Machine-learning estimates, not calculations

| formula | system | functional | remark | ε(+6/+4) measured down from the conduction band edge [eV] |
|---|---|---|---|---|
| monoclinic HfO2 | substitutional Te on the O site and a single O vacancy side by side | estimated HSE06 | shallow levels aren't counted | 5.02 |